Surrogate-model predictions

Q: What does estimated r2SCAN+rVV10 give for P63/mmc La(0001) on R-3m MgCN2(01-12) (remark: this method failed a lab check: work of separation)?
A: The work of separation per unit area is 0.8 J/m².

Q: What does estimated r2SCAN+rVV10 give for P-3m1 Sc2C(01-11) on P41212 Ti5Si4(100)?
A: The work of separation per unit area is 3.5 J/m².

Q: What does estimated r2SCAN+rVV10 give for BiCuS2(001) [Pnma] on TiPtGe(100) [F-43m]?
A: The work of separation per unit area is 1.8 J/m².

Q: What does estimated r2SCAN+rVV10 give for Ir2P(100) [Fm-3m] on CsAu(100) [Pm-3m] (remark: this method failed a lab check: work of separation)?
A: The work of separation per unit area is 1.5 J/m².

Task: estimate the estimated r2SCAN+rVV10 result for LaH2(110) [Fm-3m] on ScPt(110) [Pm-3m].
Answer: work of separation per unit area 1.4 J/m²

Task: estimate the estimated r2SCAN+rVV10 result for CuS2(110) [Pa-3] on NiGe(101) [Pnma].
Answer: work of separation per unit area 1.7 J/m²

Task: estimate the estimated r2SCAN+rVV10 result for W2C(010) [Pbcn] on TlCl(110) [Pm-3m] (remark: this method failed a lab check: work of separation).
Answer: work of separation per unit area 1.5 J/m²

Q: What does estimated r2SCAN+rVV10 give for Hf(10-11) [P63/mmc] on Hf5Si3(10-10) [P63/mcm]?
A: The work of separation per unit area is 3.9 J/m².

Q: What does estimated r2SCAN+rVV10 give for TaN(10-10) [P-62m] on ScNbO4(010) [P2/c] (remark: this method failed a lab check: work of separation)?
A: The work of separation per unit area is 2.7 J/m².

Q: What does estimated r2SCAN+rVV10 give for Cmcm YGe(001) on Pnnm FeP2(010) (remark: this method failed a lab check: work of separation)?
A: The work of separation per unit area is 1.8 J/m².

Q: What does estimated r2SCAN+rVV10 give for I4/mmm Pt2Si(101) on P-3m1 Ti2O(10-10)?
A: The work of separation per unit area is 4.4 J/m².

Q: What does estimated r2SCAN+rVV10 give for YH2(110) [Fm-3m] on Ti3AlN(110) [Pm-3m]?
A: The work of separation per unit area is 2.4 J/m².

Task: estimate the estimated r2SCAN+rVV10 result for Hf(0001) on NaTaO3(001) (orthorhombic perovskite structure) (remark: this method failed a lab check: a work of adhesion's change between two substrates).
Answer: interface separation energy 2.4 J/m²

Task: estimate the estimated r2SCAN+rVV10 result for a film of Ta(110) on KCl(110) (remark: this method failed a lab check: a work of adhesion's change between two substrates).
Answer: interface separation energy 0.6 J/m²

Q: What does estimated r2SCAN+rVV10 give for Cmcm FeAl6(111) on R-3m PtCoO2(0001)?
A: The work of separation per unit area is 6.1 J/m².

Task: estimate the estimated r2SCAN+rVV10 result for RuO2(100) [P42/mnm] on Cu2SiSe3(010) [Cc] (remark: this method failed a lab check: work of separation).
Answer: work of separation per unit area 1.3 J/m²